Within ML-r²SCAN, Al2O3 with a largely disordered Pb3Al overlayer (remark: a learned potential made the glass; this method failed a lab check) is found to have an effective metal work function of 3.91 eV.

Within ML-r²SCAN, crystalline Ti3Nb on amorphous Al2O3 with 4.5 O/nm² between them (remark: a learned potential made the glass; this method failed a lab check) is found to have an effective metal work function of 3.78 eV.

ZrO2 with a largely disordered Pt3Sr overlayer, interfacial oxygen 4.5 nm⁻² was studied in ML-r²SCAN (remark: a learned potential made the glass; this method failed a lab check), where its effective metal work function equals 4.84 eV.

Al2O3 with a RuY overlayer, interfacial oxygen 2 nm⁻² was studied in ML-r²SCAN (remark: a learned potential made the glass; this method failed a lab check), where its effective metal work function equals 3.33 eV.

HfO2 with a crystalline Sc3Bi overlayer, interfacial oxygen 4.5 nm⁻² was studied in ML-r²SCAN (remark: a learned potential made the glass; this method failed a lab check), where its effective metal work function equals 3.40 eV.

ZrO2 with a HfRh overlayer was studied in ML-r²SCAN (remark: a learned potential made the glass; this method failed a lab check), where its effective metal work function equals 3.81 eV.

Al2O3 with a crystalline MoNbTa2 overlayer was studied in ML-r²SCAN (remark: a learned potential made the glass; this method failed a lab check), where its effective metal work function equals 4.03 eV.

Within ML-r²SCAN, SiO2 with a Ti3Ru overlayer (remark: a learned potential made the glass; this method failed a lab check) is found to have an effective metal work function of 3.75 eV.

crystalline AlIr on amorphous SiO2 was studied in ML-r²SCAN (remark: a learned potential made the glass; this method failed a lab check), where its effective metal work function equals 4.32 eV.

HfO2 with a Sr3Ca overlayer was studied in ML-r²SCAN (remark: a learned potential made the glass; this method failed a lab check), where its effective metal work function equals 3.22 eV.

Within ML-r²SCAN, SiO2 with a crystalline MoWN2 overlayer (remark: a learned potential made the glass; this method failed a lab check) is found to have an effective metal work function of 4.44 eV.

Within ML-r²SCAN, ZrO2 with a Ga3Ir overlayer (remark: a learned potential made the glass; this method failed a lab check) is found to have an effective metal work function of 3.87 eV.

Within ML-r²SCAN, HfO2 with a crystalline Mo3HfC4 overlayer (remark: a learned potential made the glass; this method failed a lab check) is found to have an effective metal work function of 4.25 eV.

HfSiO4 with a crystalline Pd3Zr overlayer was studied in ML-r²SCAN (remark: a learned potential made the glass; this method failed a lab check), where its effective metal work function equals 4.41 eV.

Within ML-r²SCAN, SiO2 with a CaZn overlayer (remark: a learned potential made the glass; this method failed a lab check) is found to have an effective metal work function of 3.02 eV.

Within ML-r²SCAN, ZrO2 with a Cd3Pt overlayer (remark: a learned potential made the glass; this method failed a lab check) is found to have an effective metal work function of 3.96 eV.

HfO2 with a Be3Ru overlayer was studied in ML-r²SCAN (remark: a learned potential made the glass; this method failed a lab check), where its effective metal work function equals 3.61 eV.

Within ML-r²SCAN, SiO2 with a Ni3Cd overlayer (remark: a learned potential made the glass; this method failed a lab check) is found to have an effective metal work function of 3.96 eV.

Al2O3 with a Ta3Nb overlayer was studied in ML-r²SCAN (remark: a learned potential made the glass; this method failed a lab check), where its effective metal work function equals 3.86 eV.

Within ML-r²SCAN, Al2O3 with a TaCd overlayer (remark: a learned potential made the glass; this method failed a lab check) is found to have an effective metal work function of 3.85 eV.

SiO2 with a Sb3V overlayer was studied in ML-r²SCAN (remark: a learned potential made the glass; this method failed a lab check), where its effective metal work function equals 4.37 eV.

Re3Ru on amorphous Al2O3 was studied in ML-r²SCAN (remark: a learned potential made the glass; this method failed a lab check), where its effective metal work function equals 4.32 eV.

Al2O3 with an Y3Ni overlayer was studied in ML-r²SCAN (remark: a learned potential made the glass; this method failed a lab check), where its effective metal work function equals 3.39 eV.

Within ML-r²SCAN, ZrO2 with an Al3Co overlayer (remark: a learned potential made the glass; this method failed a lab check) is found to have an effective metal work function of 3.65 eV.